Surrogate-model predictions for known or invented materials (not calculations):

ML-r2SCAN predicts that the Ca-Mn-Mg compound CaMn₄Mg₅ [P4/mmm] has an estimated energy band gap of 0.00 eV.

ML-r2SCAN predicts that Sr₂Co₃TiSb₄ (strontium cobalt titanium antimonide) [P-4m2] has an estimated energy band gap of 0.00 eV.